Estimates only: a machine-learned model predicted what each named method would give, and no value below is a calculation or measurement. Some random noise has been added.

The estimated HSE06 functional places the association energy (energy released on pairing, with all species neutral) for the C-on-Se substitution with one Hf atom adsorbed on the sheet as its nearest neighbour in monolayer WSe2 at 2.3 eV.
Note on bulk 2H-WS2 containing a single Pd atom replacing W and one W atom in an interstitial position as nearest neighbours: binding energy (separated minus paired, all defects neutral) with estimated HSE06 is 1.70 eV.
For the 1NN complex of an interstitial Co atom with Ta substituting for In in zinc-blende InP, we find the estimated HSE06 binding energy (neutral pair relative to its separate neutral parts, positive if bound) to be 1.3 eV.
Evaluating the binding energy (cost of moving the two defects far apart, all species neutral) for an extra Nb atom between lattice sites next to the Au_i defect in cuprite Cu2O with estimated HSE06 gives about 2.4 eV.
